# Neural-network predictions (not calculations)

Calculations on the (001) surface of Th3SnN3 (C2/m) with ML-r²SCAN yield a WF of 3.4 eV.
With ML-r²SCAN, we obtain for the (0001) surface of Ti6TaFe7 (R-3) a WF of 3.8 eV.
With ML-r²SCAN, we obtain for the (10-1) surface of ScNbSi2 (P21/m) a WF of 3.8 eV.
Calculations on the (111) surface of ScPd2Ga (Fm-3m) with ML-r²SCAN yield a WF of 4.6 eV.
With ML-r²SCAN, we obtain for Sc₄CO₃ (011̄8) (No. 166) a WF of 2.1 eV.
Calculations on Sr₆PdPt (011̄2) (No. 148) with ML-r²SCAN yield a WF of 2.6 eV.
With ML-r²SCAN, we obtain for MnVC₂ (001) (No. 141) a WF of 4.3 eV.
Calculations on the (110) surface of HfZr5NbN5 (Cmc21) with ML-r²SCAN yield a WF of 3.3 eV.
Calculations on Mg₁₃Hg₄Al₁₂ (110) (No. 217) with ML-r²SCAN yield a WF of 3.9 eV.
Calculations on Sr₂Rh₅B₄ (133) (No. 69) with ML-r²SCAN yield a WF of 3.3 eV.
Calculations on Sr₄Ta₃VO₁₂ (111) (No. 128) with ML-r²SCAN yield a WF of 2.6 eV.
Calculations on the (10-12) surface of Ba2Al3BC32 (P-6m2) with ML-r²SCAN yield a WF of 3.6 eV.